{"compound": "Sr5As4", "space_group": "Cmce, #64", "system": "substitutional Mo on the As site, in the growth that favours it most", "method": "ML-r2SCAN with HSE06 band edges", "remark": "further charges may be stable", "formation energy with Fermi level in mid gap [eV]": 3.39}
{"compound": "amorphous Ti72Co28 oxynitride with 71% N", "method": "ML-r2SCAN+rVV10", "remark": "a learned potential made the glass", "Young's modulus [GPa]": 155}
{"compound": "HgMgSe2", "space_group": "I-42d, #122", "system": "substitutional K on the Hg site, in the growth that favours it most", "method": "ML-r2SCAN with HSE06 band edges", "remark": "further charges may be stable", "formation energy with Fermi level in mid gap [eV]": 1.54}
{"compound": "MgTe6O13", "space_group": "R-3, #148", "method": "ML-r2SCAN meta-GGA", "hole mass [m_e]": 4.1}
{"compound": "Mg3Be3Zn2S8", "space_group": "I4cm, #108", "method": "ML-r2SCAN+rVV10", "remark": "without LO-TO splitting", "highest zone-center phonon [cm-1]": 593}
{"compound": "ruthenium (Ru)", "space_group": "P63/mmc, #194", "system": "dilute Sb solute", "method": "ML-r2SCAN meta-GGA", "heat of solution from its element [eV]": 1.01}
{"compound": "AuPt3Zn2", "space_group": "P6/mmm, #191", "method": "ML-r2SCAN meta-GGA", "bulk modulus [GPa]": 185}
{"compound": "6H-SiC(000-1)–AuGa interface", "method": "ML-r2SCAN meta-GGA", "interface energy [J/m²]": 1.56}
{"compound": "InTiS2", "space_group": "P3m1, #156", "method": "ML-r2SCAN+rVV10", "estimated band gap [eV]": 0.00}
{"compound": "BaRe2O8", "space_group": "P-3m1", "method": "ML-r2SCAN+rVV10", "electron effective mass [m_e]": 2.29}
{"compound": "Sc3AlO", "space_group": "P-31m, #162", "system": "neutral Al monovacancy, Al-rich", "method": "ML-r2SCAN meta-GGA", "formation energy [eV]": 2.95}
{"compound": "AgHg2GaS4", "space_group": "I-42m, #121", "system": "neutral Ag monovacancy, Ag-rich", "method": "ML-r2SCAN meta-GGA", "formation energy [eV]": 1.07}
{"compound": "Mg2Au", "space_group": "I4/mmm", "system": "(211) surface", "method": "ML-r2SCAN+rVV10", "surface energy [J/m2]": 1.05}
{"compound": "Sc2InN", "space_group": "Pmmn, #59", "method": "ML-r2SCAN, quasi-harmonic to first order", "mean linear thermal expansion at 300 K by r2SCAN [10⁻⁶/K]": 10.1}
{"compound": "Ni(001)/diamond-type C(111)", "method": "ML-r2SCAN+rVV10", "remark": "this method failed a lab check", "work of separation [J/m²]": 2.48}
{"compound": "titanium (Ti)", "space_group": "P63/mmc, #194", "system": "dilute Au solute", "method": "ML-r2SCAN meta-GGA", "heat of solution from its element [eV]": -0.86}
{"compound": "Al(111)/Mg-terminated KMgF3(001)", "method": "ML-r2SCAN+rVV10", "remark": "this method failed a lab check", "work of separation [J/m²]": 0.37}
{"compound": "Yb2NbZnSi2Ge", "space_group": "P21/m, #11", "method": "ML-r2SCAN meta-GGA", "plasma frequency [eV]": 1.90}
{"compound": "Ta(110) on Pd2Si(11−21) (Fe2P structure)", "method": "ML-r2SCAN+rVV10", "remark": "this method failed a lab check", "work of separation [J/m²]": 4.11}
{"compound": "W64Cu36 glass", "method": "ML-r2SCAN meta-GGA", "remark": "a learned potential made the glass; the modulus is about 15% above a fully relaxed glass's", "Young's modulus [GPa]": 177}
{"compound": "ErTaGa2", "space_group": "Cmcm, #63", "method": "ML-r2SCAN meta-GGA", "plasma frequency [eV]": 3.37}
{"compound": "CaPdV2O7", "space_group": "Imma, #74", "system": "Pd-on-Ca antisite, in the growth that favours it most", "method": "ML-r2SCAN with HSE06 band edges", "remark": "further charges may be stable", "formation energy with Fermi level in mid gap [eV]": 0.65}
{"compound": "GeMoSe4", "space_group": "P-3m1, #164", "method": "ML-r2SCAN meta-GGA", "plasma frequency [eV]": 1.44}
{"compound": "ZnAlPSe", "space_group": "R3m, #160", "system": "P-on-Se antisite", "method": "ML-r2SCAN with HSE06 band edges", "remark": "further charges may be stable", "transition level above valence band (0/-1) [eV]": 0.32}
{"compound": "amorphous (SnO2)0.57(MgO)0.25(TeO2)0.18", "method": "ML-r2SCAN+rVV10", "remark": "a learned potential made the glass", "Young's modulus [GPa]": 109}
{"compound": "BiYO3", "space_group": "P21/m", "method": "ML-r2SCAN meta-GGA", "formation energy [eV/atom]": -2.54}
{"compound": "BiS2(10-1) (C2/m)/NaLuS2(10-14) (R-3m) junction", "method": "ML-r2SCAN+rVV10 with HSE06 band edges", "valence offset (film less substrate) [eV]": 0.45}
{"compound": "MoS2(0001) (P63/mmc) with a LaPd3(100) (Pm-3m) overlayer", "method": "ML-r2SCAN+rVV10", "remark": "this method failed a lab check", "work of separation [J/m²]": 1.37}
{"compound": "MgZn3Se4", "space_group": "P-43m, #215", "system": "H at an interstitial site, in the growth that favours it most", "method": "ML-r2SCAN with HSE06 band edges", "remark": "further charges may be stable", "formation energy with Fermi level in mid gap [eV]": 1.94}
{"compound": "Zr65La16B19 glass", "method": "ML-r2SCAN meta-GGA", "remark": "a learned potential made the glass; the modulus is about 15% above a fully relaxed glass's", "Young's modulus [GPa]": 62}
{"compound": "Mg5SeS4", "space_group": "I4/mmm, #139", "system": "substitutional As on the S site", "method": "ML-HSE06 hybrid DFT", "remark": "further charges may be stable", "transition level above valence band (+1/0) [eV]": 0.78}
{"compound": "amorphous H38Ca34N28 at 2.175 g/cm³", "method": "ML-r2SCAN+rVV10", "remark": "a learned potential made the glass", "Young's modulus [GPa]": 71}